Output of a DFT surrogate for possibly hypothetical materials (not calculations)

weberite Mn<sub>2</sub>Sb<sub>2</sub>O<sub>7</sub> was studied in ML-r2SCAN+U, where its modulus of rigidity (G) equals 64 GPa. Al<sub>0.9</sub>Sr<sub>0.1</sub>O<sub>1.45</sub> in contact with GaN was studied in ML-r2SCAN with hybrid band edges (remark: a learned potential made the glass; this method failed a lab check), where its electron injection barrier equals 2.51 eV. Rb4O(MnO3) (space group P21/m) was studied in ML-r2SCAN meta-GGA, where its E<sub>form</sub> equals -1.64 eV per atom. a Ru<sub>2</sub>Si/α-Ga<sub>2</sub>O<sub>3</sub> (0001) stack was studied in ML-r2SCAN with HSE06 band edges (remark: this method failed a lab check), where its barrier height Φ<sub>Bn</sub> equals 0.89 eV. Within ML-r2SCAN meta-GGA, MgPtAl<sub>9</sub> (space group P6<sub>3</sub>/mmc, No. 194) is found to have an ω<sub>p</sub> of 4.87 eV. R-3c Ti2O3(0001) on P6/mmm YGa2(0001), fit 3 was studied in ML-r2SCAN+rVV10 (remark: this method failed a lab check), where its work of separation per unit area equals 2.66 J/m². Within ML-r2SCAN meta-GGA, CaBi<sub>2</sub>Nb<sub>2</sub>O<sub>9</sub> (space group Cmc2<sub>1</sub>, No. 36) is found to have a r2SCAN electronic dielectric constant of 5.35. amorphous 55.7HfO<sub>2</sub>-14.6La<sub>2</sub>O<sub>3</sub>-12Ta<sub>2</sub>O<sub>5</sub>-17.7SiO<sub>2</sub> (mol%) was studied in ML-r2SCAN meta-GGA (remark: a learned potential made the glass), where its static dielectric constant equals 17.6. BiOCl (001)/Ca<sub>3</sub>As<sub>2</sub>O<sub>8</sub> (0001) (R-3m) was studied in ML-r2SCAN+rVV10 with HSE06 band edges, where its valence band offset (BiOCl relative to Ca<sub>3</sub>As<sub>2</sub>O<sub>8</sub>) equals -2.16 eV. a Ta<sub>2</sub>Ni/GaAs (110) stack was studied in ML-r2SCAN meta-GGA, where its energy per unit interface area equals 0.89 J/m². Within ML-HSE06+SOC, Al0.5625Ga0.4375As/In0.1875Al0.25Ga0.5625As0.4375P0.5625 on GaAs(001) (remark: this method failed a lab check) is found to have a valence band offset (Al<sub>0.5625</sub>Ga<sub>0.4375</sub>As relative to In<sub>0.1875</sub>Al<sub>0.25</sub>Ga<sub>0.5625</sub>As<sub>0.4375</sub>P<sub>0.5625</sub>) of 0.05 eV. Within ML-r2SCAN+U, Mg<sub>3</sub>Sc<sub>3</sub>Mn<sub>6</sub>O<sub>16</sub> (space group I-4, No. 82) is found to have a m<sub>h</sub> of 6.0 m0.